Machine-learning estimates, not calculations

At the surrogate r2SCAN level, C migration by the interstitial mechanism in CdTe [F-43m] (zinc-blende, charge -2) shows a kinetic barrier to long-range diffusion of 0.84 eV.
According to surrogate r2SCAN, the Ge_Mg-V_Mg pair in the 0 charge state in rock-salt MgO has a kinetic barrier to long-range diffusion of 2.57 eV.
At the ML-predicted r2SCAN level, interstitial Sr, q = +2 in HfO2 (polar orthorhombic) shows a kinetic barrier to long-range diffusion of 2 eV.
According to ML-HSE06, Hf substituting Si and migrating via a Si vacancy in charge state +1 in SiC [F-43m] (3C) has an activation energy for migration of 6.12 eV.
According to estimated r2SCAN, interstitial iron diffusion in ZnO [P63mc] (wurtzite, charge +1) has a migration enthalpy of 0.49 eV.
At the ML-predicted r2SCAN level, Se migration by the interstitial mechanism in ZnS [F-43m] (zinc-blende, charge +2) shows an activation energy for migration of 0.96 eV.
According to ML-HSE06, substitutional Zr on the Ca sublattice diffusing with a Ca vacancy in charge state 0 in fluorite CaF2 has an activation energy for migration of 2.81 eV.
At the surrogate r2SCAN level, Pd_int^+3 in cuprite Cu2O shows an activation energy for migration of 0.81 eV.